Estimated by a model fitted to DFT

| formula | functional | remark | work of separation per unit area [J/m2] |
|---|---|---|---|
| BiOI (001) [P4/nmm]/ZnS (110) [F-43m] interface | estimated r²SCAN+rVV10 | - | 0.2 |
| Ta<sub>2</sub>N (0001) [P-31m]/Ti<sub>2</sub>AlC (0001) [P6<sub>3</sub>/mmc] interface | estimated r²SCAN+rVV10 | - | 6.4 |
| Co (10-10) [P6<sub>3</sub>/mmc]/CaI<sub>2</sub> (0001) [P-3m1] interface | estimated r²SCAN+rVV10 | this method failed a lab check: work of separation | 0.4 |
| P63/mmc Ti(10-11) on Pnma CoB(001) | estimated r²SCAN+rVV10 | - | 6.2 |